# Neural-network predictions for materials that may not exist (not calculations)

Calculations on amorphous 63.2Al2O3–25.5Ta2O5–11.3TiO2 (mol%) with ML-r²SCAN+rVV10 (remark: a learned potential made the glass) yield an elastic modulus (E) of 134 GPa.
With ML-r²SCAN+rVV10, we obtain for amorphous 75TiO2–14.9Ta2O5–4.2Nb2O5–6BaO (mol%) (remark: a learned potential made the glass) an elastic modulus (E) of 103 GPa.
With ML-r²SCAN+rVV10, we obtain for amorphous 78.5In2O3–8.4Ga2O3–13.1WO3 (mol%) (remark: a learned potential made the glass) an elastic modulus (E) of 103 GPa.
With ML-r²SCAN+rVV10, we obtain for a-Si0.55Al0.45O1.08N0.463 (remark: a learned potential made the glass) an elastic modulus (E) of 148 GPa.
Calculations on amorphous 62.6Al2O3–37.4BaO (mol%) with ML-r²SCAN+rVV10 (remark: a learned potential made the glass) yield an elastic modulus (E) of 88 GPa.
With ML-r²SCAN+rVV10, we obtain for a-Si0.56Mg0.44O1.446N0.076 (remark: a learned potential made the glass) an elastic modulus (E) of 98 GPa.
With ML-r²SCAN+rVV10, we obtain for a-As65Ti14Te21 (remark: a learned potential made the glass) an elastic modulus (E) of 32.5 GPa.
Calculations on amorphous 55.2ZrO2–29.9WO3–14.9Sc2O3 (mol%) with ML-r²SCAN+rVV10 (remark: a learned potential made the glass) yield an elastic modulus (E) of 100 GPa.
Calculations on a-Sb28Ta11Se61 with ML-r²SCAN+rVV10 (remark: a learned potential made the glass) yield an elastic modulus (E) of 22.5 GPa.
Calculations on amorphous Hf64As14S12Se10 with ML-r²SCAN+rVV10 (remark: a learned potential made the glass) yield an elastic modulus (E) of 115 GPa.
Calculations on a-Si0.67Zr0.19La0.14O1.068N0.575 with ML-r²SCAN+rVV10 (remark: a learned potential made the glass) yield an elastic modulus (E) of 115 GPa.
With ML-r²SCAN+rVV10, we obtain for amorphous Y73Mg18Ba9 oxide (remark: a learned potential made the glass) an elastic modulus (E) of 99 GPa.
Calculations on Mo29Nb42Hf29 metallic glass with ML-DFT-r2SCAN (remark: a learned potential made the glass; the modulus is about 15% above a fully relaxed glass's) yield an elastic modulus (E) of 102 GPa.
With ML-r²SCAN+rVV10, we obtain for amorphous 60TiO2–20SrO–11ZrO2–9HfO2 (mol%) (remark: a learned potential made the glass) an elastic modulus (E) of 105 GPa.
With ML-DFT-r2SCAN, we obtain for Ta32Ti63Ni5 metallic glass (remark: a learned potential made the glass; the modulus is about 15% above a fully relaxed glass's) an elastic modulus (E) of 97 GPa.
Calculations on amorphous 58.2SiO2–21.3P2O5–15.6K2O–5B2O3 (mol%) with ML-r²SCAN+rVV10 (remark: a learned potential made the glass) yield an elastic modulus (E) of 35.6 GPa.
Calculations on amorphous Ta61Al22Hf17 oxide with ML-r²SCAN+rVV10 (remark: a learned potential made the glass) yield an elastic modulus (E) of 105 GPa.
Calculations on a-Si65Fe35 (2.236 g/cm3) with ML-r²SCAN+rVV10 (remark: a learned potential made the glass) yield an elastic modulus (E) of 155 GPa.
Calculations on a-As19Te51Ga30 with ML-r²SCAN+rVV10 (remark: a learned potential made the glass) yield an elastic modulus (E) of 27.6 GPa.
With ML-r²SCAN+rVV10, we obtain for amorphous 54.5Y2O3–27.3Nb2O5–18.2ZrO2 (mol%) (remark: a learned potential made the glass) an elastic modulus (E) of 111 GPa.
With ML-r²SCAN+rVV10, we obtain for amorphous 72.9P2O5–14Al2O3–13.1MgO (mol%) (remark: a learned potential made the glass) an elastic modulus (E) of 56 GPa.
Calculations on amorphous 70.2HfO2–23.4MgO–6.4Al2O3 (mol%) with ML-r²SCAN+rVV10 (remark: a learned potential made the glass) yield an elastic modulus (E) of 148 GPa.
With ML-r²SCAN+rVV10, we obtain for a-Si0.6Al0.25B0.15O0.755N0.697 (remark: a learned potential made the glass) an elastic modulus (E) of 153 GPa.
With ML-r²SCAN+rVV10, we obtain for Si–Al–Zr–Y–O–N glass (21.7 at.% Si, 9.4 at.% Al, 5.1 at.% Zr, 3.1 at.% Y, 37 at.% O and 23.6 at.% N) (remark: a learned potential made the glass) an elastic modulus (E) of 144 GPa.